* amorphous Ni49Ta37Nb14: ML-DFT (r2SCAN) (remark: a learned potential made the glass) volumetric mass density 12.59 g/cm3
* amorphous Al46Si36Na12Ti6 oxide: ML-r2SCAN+rVV10 (remark: a learned potential made the glass) volumetric mass density 2.66 g/cm3
* a-Zr$_{39}$Te$_{33}$Si$_{28}$: ML-r2SCAN+rVV10 (remark: a learned potential made the glass) volumetric mass density 5.40 g/cm3
* amorphous Li$_2$O/Na$_2$O-doped SiO$_2$ (6.1 mol% Li$_2$O and 5 mol% Na$_2$O): ML-r2SCAN+rVV10 (remark: a learned potential made the glass) volumetric mass density 2.27 g/cm3